Estimates, from a fitted model

"Cl₆K₂Co","ML-estimated enthalpy of formation","-1.45 eV per atom"
Subject: In₃P ML-estimated heat of formation
Hi, the value is -0.12 eV/atom.
It is well established that the ML-estimated energy of formation of Li₂SiWO₆ is -2.6 eV/atom.
The ML-estimated enthalpy of formation from the elements exhibited by Li₂I₂O₄ is -1.2 eV atom⁻¹.
Properties of MgTlVCr₂O₇
ML-estimated enthalpy of formation ΔH_f: -2.3 eV/atom
The ML-estimated energy of formation shown by Bi₂Se₁.₃Te₁.₇ is -0.18 eV/atom.
The tabulated ML-estimated formation enthalpy of Cr₂SnV is -0.03 eV/atom.
# room-temperature ML-estimated enthalpy of formation for Ca2MgO6S
value = '-2.88 eV per atom'
Keep in mind that the ML-estimated enthalpy of formation of H₂PbCSeO₃F is -1.18 eV/atom.